ML-r2SCAN meta-GGA gives CaLaPt<sub>2</sub> [P4/mmm, #123] a states at Fermi level of 0.411 per eV per atom.

ML-r2SCAN meta-GGA gives Zr<sub>4</sub>TlC<sub>2</sub>Bi<sub>3</sub> [R-3m, #166] a states at Fermi level of 0.380 per eV per atom.

ML-r2SCAN meta-GGA predicts that Y<sub>12</sub>Pt<sub>6</sub>Tl [Im-3, #204] has a states at Fermi level of 0.79 per eV per atom.

ML-r2SCAN meta-GGA gives Mg<sub>3</sub>PdGa [Pmmn, #59] a states at Fermi level of 0.323 per eV per atom.